Rough figures, taken from calculations and perturbed at random.

With approximate DFT-HSE06, the transition level ε(+1/0) measured down from the CBM for F_O-Al_Sn in rutile SnO2 is 2.37 eV.
The segregation energy per defect that approximate r²SCAN (VASP, on a learned potential's structure, coarse mesh) assigns to a Σ11(113) GB in Ir with two H interstitials (sites 1 and 2) and substitutional P at the compressed site is about -0.7 eV.
We consider substitutional Ga on Ge or Si sites at the Si0.75Ge0.25/Si(110) interface (1.19·10¹⁴ at./cm²) (remark: the alloy is an ordered stand-in), for which the approximate DFT-r2SCAN E(impurity at interface) − E(impurity in bulk Si) is about -0.1 eV.
Question: For Co migration by the vacancy mechanism in ZrN (Fm-3m, rock-salt, on Zr's site, paired with a vacancy of Zr) (remark: The lowest form has the vacancy as far from the guest as the definition allows, so they may repel, and be kept together only by the definition), what is the migration barrier for 3D diffusion in approximate DFT-r2SCAN? Answer: about 2.8 eV.
Here the relative energy when substituting for Ga in the 8th GaSb atomic layer (main interface site = 0) for Zn in place of Ga at the interface of InAs on GaSb(001) (1.33×10¹⁴ per cm²) is given by approximate DFT-r2SCAN as about 0.06 eV.
In the approximate r²SCAN+rVV10 with HSE06 band edges description of Mg(OH)2 on CdBr2, the conduction-band offset (top layer minus the bottom layer) is 2.39 eV.
The entry for a bilayer with MoSi2N4 on top of BiTeI (remark: this method failed a lab check: barrier for holes) records the approximate r²SCAN+rVV10 with HSE06 band edges valence-band offset (bottom layer minus the top layer) as about -0.01 eV.
In this work, the migration barrier along [0 1 0] for As_i diffusion in ordered crystalline InGaZnO4 (P2/m, monoclinic, 3+ charge state) at the approximate DFT-HSE06 level is 1.8 eV.
With approximate DFT-HSE06, the ΔE_seg (GaAs bulk → interface) for F as an interstitial at the interface of AlAs on GaAs(001) (1.56×10¹⁴ per cm²) is -0.86 eV.
Property: complex binding energy for N_O⁺¹ + V_O⁺² -> (N_O-V_O)⁺³ (energy cost of separating the pair); system: N on O's site next to a vacancy of O in beta-Ga2O3 (C2/m); approximate DFT-r2SCAN value: about -0.74 eV.
For F_i-Y_Ca in alpha-CaF2 (remark: the host may rearrange around Y_Ca–F_i(-2); the host may rearrange around Y_Ca(-1)), the complex binding energy for n-type limit, EF = Ec (energy cost of separating the pair) expected from approximate DFT-HSE06 is -0.35 eV.
For the migration barrier for 3D diffusion of interstitial vanadium diffusion in ordered zinc-blende SiGe (F-43m, cubic, 2+ charge state, unpaired electrons: 3), approximate DFT-r2SCAN yields 1.30 eV.
For the ΔE_seg (AlN bulk → interface) for an interstitial chlorine atom at the interface of AlN grown on (0001)-oriented GaN (2.85·10¹⁴ at./cm²), the approximate DFT-r2SCAN value is about -0.44 eV.
Method: approximate PBE0; property: complex binding energy for Lu_Hf⁻¹ + V_O⁰ -> (Lu_Hf-V_O)⁻¹ (energy cost of separating the pair); structure: V_O-Lu_Hf in monoclinic HfO2; value: about 0.00 eV.
With the approximate r²SCAN (Ansatz, on VASP's structure) functional, the change in electron Schottky barrier height for Al for Si in plane 4 (site 1, with 1 Ge and 3 Si as neighbours) at a contact of amorphous Ti0.50(Si,Ge)0.50 on Si0.5Ge0.5, sample 3 works out to 0.66 eV.
For V_Y-F_O in bixbyite Y2O3, the approximate DFT-HSE06 complex binding energy for neutral defects (energy cost of separating the pair) is 3.96 eV.
